Surrogate-model predictions

According to ML-HSE06, the Sb_Zr substitutional defect paired with O at an interstitial site at nearest-neighbour distance in HfZrO4 (space group Pc) (an ordered alloy) has a binding energy of the pair in charge state +1 of 0.01 eV.

According to ML-estimated HSE06, a complex of O at an interstitial site and an extra F atom between lattice sites at nearest-neighbour separation in monoclinic ZrO2 has a fixed-charge binding energy for F_i(-1) + O_i(-2) → F_i–O_i(-3) of 0.08 eV.

At the ML-predicted HSE06 level, the nearest-neighbour configuration of substitutional B on the C site and a single Mg atom replacing Si in 3C-SiC (remark: shallow levels aren't counted) shows a 0/-1 ionization level above the VBM of 0.69 eV.

At the ML-predicted HSE06 level, a nearest-neighbor pair of a N interstitial and Cu replacing a Si atom in α-quartz SiO2 (remark: shallow levels aren't counted) shows a thermodynamic charge transition level (-3/-4) from the valence band of 6.45 eV.

At the ML-predicted HSE06 level, a Li_i interstitial next to interstitial N in m-HfO2 (remark: shallow levels aren't counted) shows a position of the +4/+3 level above the VBM of 0.96 eV.

At the estimated HSE06 level, a Ga atom occupying an O site paired with Zn in place of one Ti atom in anatase TiO2 shows a pair binding energy (Ga_O(0) + Zn_Ti(-2) → Ga_O–Zn_Ti(-2)) of 0.64 eV.

According to ML-estimated HSE06, a complex of copper substituting for tin and an extra, interstitial cobalt atom in rutile SnO2 (remark: shallow levels aren't counted) has a (+2/+1) level measured from the valence band maximum of 0.17 eV.

At the ML-predicted HSE06 level, the first-neighbour pair formed by N substituting for Ge and interstitial Na in alpha-Ge shows a binding energy of the 0 complex of 0.91 eV.